These calculated values have been blurred a little, so none is exact

Calculations on As on Si's site next to B on Si's site in silicon with approximate HSE06 yield a E_B (neutral) of 1.57 eV.
With approximate HSE06, we obtain for a nearest-neighbor pair of a H_i interstitial and scandium at a zirconium site in monoclinic ZrO2 a binding energy (positive if they attract) (between neutral defects) of 4.88 eV.
Calculations on C on O's site next to Si on Hf's site in HfZrO4 (Pc) (an ordered alloy) with approximate HSE06 yield a binding energy of the neutral pair of 1.94 eV.
With approximate HSE06, we obtain for the nearest-neighbour configuration of substitutional O on the N site and the Si-on-Ga substitution in wurtzite GaN a defect-pair binding energy for O_N(+1) + Si_Ga(+1) → O_N–Si_Ga(+2) of -0.81 eV.
With approximate HSE06, we obtain for As on Si's site next to Mg on Si's site in quartz (SiO2) (P3221) a binding energy associated with As_Si(+1) + Mg_Si(-2) → As_Si–Mg_Si(-1) of 2.14 eV.
With approximate HSE06, we obtain for substitutional F on the O sublattice next to In on the Hf site in m-HfO2 a binding energy (attraction positive) for F_O(-1) + In_Hf(-1) → F_O–In_Hf(-2) of 0.83 eV.
Calculations on a vacancy left by a missing Al atom immediately neighbouring Sc on the Al sublattice in wurtzite AlN (P63mc) with approximate HSE06 (remark: Sc_Al–v_Al can rearrange into a lower defect; v_Al can rearrange into a lower defect) yield an equilibrium binding energy at the conduction band's bottom of 0.44 eV.
With approximate HSE06, we obtain for the Ga_Zn-V_Zn pair in zincite (ZnO) a binding energy of the neutral pair of 2.71 eV.
Calculations on a complex of strontium replacing a lanthanum atom and zirconium substituting for lanthanum in hexagonal La2O3 with approximate HSE06 yield a binding energy associated with Sr_La(-1) + Zr_La(-1) → Sr_La–Zr_La(-2) of -0.46 eV.
With approximate HSE06, we obtain for arsenic replacing a germanium atom beside an As_Ge substitution in diamond-cubic Ge a binding energy of the complex formed via As_Ge(+1) + As_Ge(+1) → As_Ge–As_Ge(+2) of -0.32 eV.
With approximate HSE06, we obtain for substitutional Y on the Al site as a nearest neighbour of the F_O substitutional defect in α-Al2O3 (remark: some electrons of F_O–Y_Al(-2) may be the host's own) a binding energy (positive if they attract) (Fermi level at the conduction band's bottom) of 1.9 eV.
With approximate HSE06, we obtain for one O atom in an interstitial position immediately neighbouring a single Sc atom replacing Si in 4H-SiC a binding energy (positive if they attract) (Sc_Si(-1) + O_i(0) → Sc_Si–O_i(-1)) of 0.64 eV.
Calculations on a complex of substitutional B on the C sublattice and substitutional S on the C sublattice in diamond with approximate HSE06 yield a binding energy associated with B_C(-1) + S_C(+2) → B_C–S_C(+1) of 2.88 eV.
With approximate HSE06, we obtain for the nearest-neighbour configuration of one H atom in an interstitial position and one Zn atom in place of a host Sn atom in rutile SnO2 (P42/mnm) a fixed-charge binding energy for Zn_Sn(-2) + H_i(+1) → Zn_Sn–H_i(-1) of 1.36 eV.
With approximate HSE06, we obtain for the 1NN complex of C at a site normally held by N with the C_N substitutional defect in cubic BN a binding energy (positive if they attract) (C_N(-1) + C_N(-1) → C_N–C_N(-2)) of -1.32 eV.
With approximate HSE06, we obtain for the H_i defect immediately neighbouring a single B atom replacing Si in HfSiO4 (I41/amd) a binding energy of the complex formed via B_Si(-1) + H_i(-1) → B_Si–H_i(-2) of -1.04 eV.
With approximate HSE06, we obtain for a nearest-neighbor pair of N at an O site and substitutional F on the O sublattice in cubic Sc2O3 (Ia-3) (remark: the host may rearrange around F_O–N_O(+5)) a defect-pair binding energy for F_O(+1) + N_O(+4) → F_O–N_O(+5) of -0.34 eV.
With approximate HSE06, we obtain for the Li-on-Ga substitution as a nearest neighbour of the Zn_Ga substitutional defect in beta-Ga2O3 (C2/m) a binding energy of the pair in charge state -1 of 0.22 eV.
Calculations on C substituting for N next to a H_i interstitial in sinoite (Si2N2O) with approximate HSE06 (remark: C_N–H_i(-2) is lower with its parts further apart) yield a binding energy for C_N(-1) + H_i(-1) → C_N–H_i(-2) of -0.29 eV.
Calculations on a complex of the Sc_Mg substitutional defect and F at a site normally held by O at nearest-neighbour separation in periclase (MgO) with approximate HSE06 yield a charge-neutral pair binding energy of 0.26 eV.
With approximate HSE06, we obtain for the Al_Ga-Sn_Ga pair in InGaZnO4 (P2/m) (an ordered alloy) a stabilization energy of the pair in Al_Ga(0) + Sn_Ga(+1) → Al_Ga–Sn_Ga(+1) of -0.2 eV.
Calculations on a single Ti vacancy in the first coordination shell of F at a site normally held by O in rutile TiO2 with approximate HSE06 (remark: sensitive to the host's soft mode; F_O–v_Ti(+2) can rearrange into a lower defect; the host may rearrange around F_O–v_Ti(+2); a lower state of F_O–v_Ti(+2) may be missing; F_O–v_Ti can rearrange into a lower defect; the host may rearrange around v_Ti(0)) yield a binding energy (positive if they attract) (F_O(+1) + v_Ti(0) + h⁺ → F_O–v_Ti(+2)) of 0.66 eV.
With approximate HSE06, we obtain for aluminum in place of one silicon atom paired with substitutional carbon on the silicon sublattice in beta-Si3N4 (P63/m) a binding energy (positive if they attract) (Al_Si(-1) + C_Si(0) → Al_Si–C_Si(-1)) of -0.15 eV.
With approximate HSE06, we obtain for the V_Ge-H_i pair in α-quartz GeO2 (P3121) (remark: v_Ge–H_i(-3) may not be converged; v_Ge–H_i can rearrange into a lower defect; v_Ge(-4) may not be converged; v_Ge can rearrange into a lower defect) a fixed-charge binding energy (q = -3) of 4.14 eV.